Surrogate-model predictions

At the ML-estimated r²SCAN+rVV10 level, Pd3Sn(111) on a Nb2O5(100) substrate (remark: this method failed a lab check: work of separation) shows an interfacial work of separation of 0.9 J/m².